Estimates, from a fitted model

compound | ML-estimated band gap [eV]
Sr2GeS4 | 3.11
Er4GaInS9 | 2.61
Cu2CdGeS0.56Se3.44 | 1.40
La0.5Bi1.5S3 [C2/m] | 0.95
Co(GeP)3 | 0.87
Ba2YGaS5 | 3.12
Sc6TiPb4S15 | 1.34
Ba1.8Ca0.2Si | 0.69
Bi0.7In1.3Te2S | 0.67
Sr0.89La0.11SnO3 | 4.47
Rb2Zn3(B4O7)4 | 6.05
Sn0.41Ca0.59Se | 1.35
La0.94Tm0.06CrO3 [Pm-3m] | 2.94
CsRhSe3 | 1.06
In0.85Al0.15Sb | 0.47
La3Er3Pt2Se13 | 0.89
ZnTe0.8Mo0.2O4 | 3.31
Ca0.05Sr0.95Zn2Sb2 | 0.21
K2.85Rb0.15MoO4F [Pnma] | 4.60
AgGa0.99Ge0.01S2 | 2.67
Co1.92Ni0.08P2O7 | 4.05
ErAsS4 | 2.37
Ho9Lu3Mo2Se22 | 0.88
Tb0.96Ho0.04P2BiO8 | 4.39
Sr1.95Ba0.05TiPtO6 | 1.96
Tl2Hg2CuF8 | 2.92
Mg0.3Mn0.7GeN2 | 2.70
Cd3HgSe4 | 0.94
N0.9S0.1 [R-3m] | 4.29
Ca2NCl | 3.05
KCaB5O9 | 4.85
Mo0.59W0.41S2 | 2.00